A machine-learned model estimated all of the following values to approximate the stated functional; they are not calculations or measurements. Some random noise has been added.

For a system consisting of a defect pair of oxygen replacing germanium and interstitial gold in zincblende SiGe (alloy with ordered site occupancy), the surrogate HSE06 hybrid DFT binding energy Eb (energy released on pairing) for neutral defects is 2.6 eV.
In this work, the Eb (neutral defects, positive if bound) for Si on the O site next to Co at an interstitial site in m-hafnia at the surrogate HSE06 hybrid DFT level is about 2.9 eV.
Surrogate r2SCAN meta-GGA predicts the segregation energy (minimum dopant energy over interface sites minus its energy within the semiconductor) for one scandium atom in an interstitial position at the Zr<sub>3</sub>Si<sub>2</sub> (U3Si2 type)/Ge(110) interface (remark: an idealized interface) to be -1.67 eV.
For the complex binding energy for neutral pair from neutral constituents (isolated defects minus complex) for the sodium–niobium complex (Naᵢ–Nbᵢ) in zincblende SiGe (compositionally ordered alloy), the surrogate HSE06 hybrid DFT value is about 0.7 eV.
At the surrogate r2SCAN meta-GGA level, the minimum segregation energy (interface minus semiconductor interior, at the most favourable site) for an extra oxygen atom between lattice sites at the interface between Tl and Ge(111) (remark: an idealized interface) is -0.79 eV.
Note that the surrogate HSE06 hybrid DFT interstitial trapping energy (energy before capture minus energy after, neutral charge states throughout) for an extra vanadium atom between lattice sites trapped by a monovacancy with four In substituted in its first shell in diamond-cubic Ge (Fd3̄m) is 1.76 eV.
The predicted E$_{bind}$ (neutral defects, positive = bound) for the C$_{\mathrm{Ge}}$-Li$_{\mathrm{i}}$ associate in diamond-cubic Ge, using surrogate HSE06 hybrid DFT, is 0.54 eV.
Question: For the B_i defect at the junction of Rh and SiGe(100) (remark: an idealized interface), what is the dopant segregation energy (positive if the dopant prefers the semiconductor interior to every interface site) in surrogate r2SCAN meta-GGA? Answer: -3.66 eV.
Method: surrogate r2SCAN meta-GGA; property: interfacial work of separation; structure: an overlayer of CuPd(110) on La<sub>2</sub>SiO<sub>5</sub>(-101) (X1 oxyorthosilicate type) with oxygen at an areal density of 13.8 nm^-2 at the buried interface (remark: not checked against measurements); value: 0.8 J/m2.
Estimated binding energy (positive if they attract) (between neutral defects) for a complex of a hafnium substitutional and an antimony substitutional (HfC–SbC) in cubic diamond (carbon) (surrogate HSE06 hybrid DFT): 1.1 eV.
The surrogate HSE06 hybrid DFT number for the complex binding energy for neutral pair from neutral constituents (positive means attraction) of the fluorine-boron pair (F_N–B_i) in wurtzite gallium nitride is 0.57 eV.
The surrogate HSE06 hybrid DFT value of the complex binding energy for neutral pair from neutral constituents (> 0 is attractive) for O on S's site next to interstitial Al in 2H-WS2 (P63/mmc) is about 0.6 eV.
For reference, the surrogate r2SCAN meta-GGA bulk-to-interface transfer energy (dopant energy at the best interface site minus that in the semiconductor) for a single beryllium atom replacing Ge in the interfacial region of C<sub>49</sub>-TiSi<sub>2</sub> (C49)/Ge(110) (remark: an idealized interface) is -0.8 eV.
The value we adopt for the surrogate r2SCAN meta-GGA impurity-modified work of separation of Au(111) on Ti-terminated TiB<sub>2</sub>(0001) (aluminium diboride type) with 12.6 sulfur atoms per square nanometre trapped beneath the film (remark: not checked against measurements) is 0.8 J/m2.
Result for the (N_{As} + Hf_{B}) complex in cubic BAs, surrogate HSE06 hybrid DFT level, binding energy (positive if they attract) (between neutral defects): 3.0 eV.
In surrogate r2SCAN meta-GGA, the segregation energy (final minus initial energy as the dopant leaves the semiconductor interior for the best interface site) associated with one phosphorus atom in place of a host Si atom located at the Si(111)/ScRu boundary (remark: an idealized interface) is -1.4 eV.
Checked the surrogate r2SCAN meta-GGA segregation energy (minimum dopant energy over interface sites minus its energy within the semiconductor) for the NbB/Si(100) interface with an interstitial nickel atom (remark: an idealized interface) and got about -1.44 eV.
Q: What is the surrogate r2SCAN meta-GGA relaxed separation work (lower of the values for leaving the impurity on the film or on the substrate) for the TiN(001)/MgO(110) (rock salt type) boundary decorated with hydrogen at 2.7 atoms per nm² (remark: not checked against measurements)? A: about 0.96 J/m2.
